Estimated by a model fitted to DFT

Substitutional Zn on the Mg site paired with a Mg vacancy in MgO [Fm-3m] was studied in ML-HSE06 (remark: shallow levels aren't counted), where its transition level above valence band (0/-1) equals 1.21 eV.
Within estimated r2SCAN, P migration by the interstitial mechanism in Cu2O [Pn-3m] (cuprite, charge +5) is found to have a migration barrier of 1.53 eV.
Na on B's site next to interstitial Ni in BN [F-43m] was studied in ML-estimated HSE06, where its binding energy (positive if they attract) (Na_B(0) + Ni_i(+2) → Na_B–Ni_i(+2)) equals 2.01 eV.
Substitutional Sr on the Al site paired with substitutional Sr on the Al site in theta-Al2O3 was studied in estimated HSE06 (remark: shallow levels aren't counted), where its transition level above valence band (0/-1) equals 1.37 eV.
Migration of the Na_C–V_C pair in rock-salt TaC was studied in surrogate r2SCAN, where its migration barrier equals 4.28 eV.
Substitutional I on the N site paired with substitutional Ta on the Si site in beta-Si3N4 [P6_3/m] was studied in ML-estimated HSE06 (remark: shallow levels aren't counted), where its transition level above valence band (0/-1) equals 4.17 eV.
Substitutional P on the C site paired with a C vacancy in 3C-SiC [F-43m] was studied in ML-estimated HSE06, where its binding energy (positive if they attract) (P_C(+1) + v_C(0) + e⁻ → P_C–v_C(0)) equals 0.91 eV.
Within ML-predicted HSE06, substitutional B on the Zn site paired with substitutional Mn on the Zn site in cubic ZnS is found to have a binding energy (positive if they attract) (Fermi level at the conduction band's bottom) of 0.32 eV.
Within ML-estimated r2SCAN, interstitial C diffusion in rutile SnO2 (doubly positive) is found to have a migration barrier of 1.17 eV.
Within estimated HSE06, an interstitial C atom paired with an interstitial Cu atom in wurtzite GaN [P6_3mc] is found to have a binding energy (positive if they attract) (C_i(0) + Cu_i(+1) → C_i–Cu_i(+1)) of 0.94 eV.
Within surrogate HSE06, substitutional Na on the In site paired with substitutional Zn on the In site in zinc-blende InP is found to have a binding energy (positive if they attract) (Na_In(-2) + Zn_In(-1) → Na_In–Zn_In(-3)) of -0.55 eV.
Within ML-HSE06, F on O's site next to Ga on Zr's site in HfZrO4 [Pc] (an ordered alloy) is found to have a binding energy (positive if they attract) (between neutral defects) of 4.89 eV.